Estimates for ideal, clean interfaces

## cubic NbIr3(100)/hexagonal MoN(10-10) junction
surrogate r2SCAN+rVV10 results
interface separation energy: 5.22 J m-2

## cubic TiIr3(110)/orthorhombic Ti3B4(001) junction
surrogate r2SCAN+rVV10 results
interface separation energy: 4.87 J m-2

## Ce(111) on Si-ended Mo5Si3(110) (W5Si3 structure)
surrogate r2SCAN+rVV10 results
remark: this method has passed no lab check, and failed one on pairs that react
work of interfacial separation per unit area: 3.08 J m-2

## tetragonal Ca4As2O(001)/cubic TmNiSb(100) junction
surrogate r2SCAN+rVV10 results
interface separation energy: 1.73 J m-2

## tetragonal CuGaSe2(110)/rhombohedral RbLaO2(10-14) junction
surrogate r2SCAN+rVV10 results
interface separation energy: 0.43 J m-2

## cubic TaN(100)/tetragonal AgGaSe2(101) junction
surrogate r2SCAN+rVV10 results
remark: this method failed a lab check: work of separation
interface separation energy: 1.27 J m-2

## orthorhombic Ga(100)/cubic Nb3Te(111) junction
surrogate r2SCAN+rVV10 results
interface separation energy: 3.33 J m-2

## tetragonal TaNi2(112)/cubic GdSb(100) junction
surrogate r2SCAN+rVV10 results
interface separation energy: 2.86 J m-2

## rhombohedral HgIn(11-20)/cubic Pd(100) junction
surrogate r2SCAN+rVV10 results
interface separation energy: 3.06 J m-2

## cubic NiSi2(110)/cubic LaMg3(110) junction
surrogate r2SCAN+rVV10 results
interface separation energy: 2.48 J m-2

## cubic Pt(110)/hexagonal LaGa2(10-11) junction
surrogate r2SCAN+rVV10 results
interface separation energy: 4.32 J m-2

## cubic Li(111)/cubic SrMg(111) junction
surrogate r2SCAN+rVV10 results
interface separation energy: 1.1 J m-2

## Fm-3m Cu(111) on Im-3m Fe(111)
surrogate r2SCAN+rVV10 results
interface separation energy: 3.39 J m-2

## cubic Cu(111)/rhombohedral Ni3S2(01-12) junction
surrogate r2SCAN+rVV10 results
interface separation energy: 2.37 J m-2

## hexagonal La(0001)/orthorhombic Sc2S3(001) junction
surrogate r2SCAN+rVV10 results
remark: this method failed a lab check: work of separation
interface separation energy: 1.93 J m-2

## cubic ThSe(100)/hexagonal WN(0001) junction
surrogate r2SCAN+rVV10 results
interface separation energy: 4.58 J m-2

## cubic LaCd(110)/hexagonal MoS2(0001) junction
surrogate r2SCAN+rVV10 results
remark: this method failed a lab check: work of separation
interface separation energy: 1.23 J m-2

## Bi(0001) on a rock salt-structured VC(110) substrate
surrogate r2SCAN+rVV10 results
remark: this method has passed no lab check, and failed one on pairs that react
work of interfacial separation per unit area: 1.4 J m-2

## orthorhombic PdSi(011)/hexagonal LaCu2(0001) junction
surrogate r2SCAN+rVV10 results
interface separation energy: 2.73 J m-2

## tetragonal HfSiO4(101)/tetragonal BPO4(100) junction
surrogate r2SCAN+rVV10 results
interface separation energy: 0.42 J m-2

## Pnma PdSi(011) on Fm-3m CaS(100)
surrogate r2SCAN+rVV10 results
remark: this method failed a lab check: work of separation
interface separation energy: 0.73 J m-2

## hexagonal Hf3Al3C5(0001)/tetragonal AgGaS2(101) junction
surrogate r2SCAN+rVV10 results
remark: this method failed a lab check: work of separation
interface separation energy: 2.19 J m-2

## monoclinic Nb2Se(001)/tetragonal Ti5Si4(100) junction
surrogate r2SCAN+rVV10 results
interface separation energy: 2.13 J m-2

## tetragonal MoB(001)/orthorhombic SrIn2O4(001) junction
surrogate r2SCAN+rVV10 results
remark: this method failed a lab check: work of separation
interface separation energy: 1.57 J m-2

## cubic Ir(111)/W(110) (Pm-3n) junction
surrogate r2SCAN+rVV10 results
interface separation energy: 5.93 J m-2

## Pt3Sn(111) on a MoN-terminated δ-MoN-structured MoN(11−20) substrate
surrogate r2SCAN+rVV10 results
remark: this method has passed no lab check, and failed one on pairs that react
work of interfacial separation per unit area: 2.9 J m-2

## Sc(0001) on a FeB-structured TiSi(001) substrate
surrogate r2SCAN+rVV10 results
remark: this method has passed no lab check, and failed one on pairs that react
work of interfacial separation per unit area: 3.04 J m-2

## tetragonal NbIr(100)/cubic Ag(111) junction
surrogate r2SCAN+rVV10 results
interface separation energy: 2.91 J m-2

## Pd(001) on CoSi2(110) (fluorite structure)
surrogate r2SCAN+rVV10 results
remark: this method has passed no lab check, and failed one on pairs that react
work of interfacial separation per unit area: 4.22 J m-2

## monoclinic TaSb2(20-1)/cubic MgO(100) junction
surrogate r2SCAN+rVV10 results
remark: this method failed a lab check: work of separation
interface separation energy: 0.49 J m-2

## cubic Nb3Te(110)/orthorhombic Ca2Ga2O5(010) junction
surrogate r2SCAN+rVV10 results
remark: this method failed a lab check: work of separation
interface separation energy: 3.15 J m-2

## P6/mmm LaZn5(10-10) on I4/mcm Ni2B(110)
surrogate r2SCAN+rVV10 results
interface separation energy: 3.84 J m-2